# Output of a DFT surrogate (not simulated directly)

Q: What does ML-r2SCAN give for YCuMo2O8 in No. 13 (evaluated at temperature T = 300 K)?
A: The upper cut-off frequency enclosing 90% of the integrated spectral thermal conductivity κ(ω) is 387 cm^-1.